Estimates, from a fitted model

For each compound: ML-estimated heat of formation [eV/atom]; ML-estimated characteristic Debye temperature [K]
Ni5 Ti1, -0.30, 445
O13 Sm1, -0.49, 242
Li13 Yb1 (Fm-3c), 0.00, 262
Tl3C2N3O13, -0.63, 171
Nd9GdGaBr3O15, -3.45, 335
Ge1 Rb3 Se3 (C2/m), -1.17, 157
IF3, -1.33, 174
Cr1 Pb2 Se5, -0.45, 150
I7 P1 Ti1, -0.46, 103
Cl9 Cs1 I4, -0.59, 121
CaCeO3, -3.56, 452
La3Ge, -0.56, 186
Bi1 K3 O1, -1.02, 181
Cu5 K1 S3, -0.49, 252
O4 Re1 (C2/c), -1.36, 176
Al2 Ge3 Mn3 O12, -2.44, 607
C2 In1, 0.47, 314
KB9O14, -2.68, 535
Ti0.92Co0.08C0.96, -0.93, 904
Ni3TeSe5, -0.31, 262
InBi2ClO4, -1.51, 280
Si1 Zn2, -0.06, 413
Cu15 Ge4, -0.03, 329
CsBrCl2 (caesium dichlorobromide) (R-3m), -1.27, 116
Fe2.74Si0.26O4, -1.82, 532
Ce2 Ga1, -0.46, 183
I3 N1 Na6, -0.91, 208
Mg2 N1, -0.71, 572
Ga5 Nb6, -0.37, 409
Ge2 In12 Si11, 0.05, 257
Ba1 Cs3 H5, -0.40, 154
O18 Sb5 W1 Y5, -2.67, 351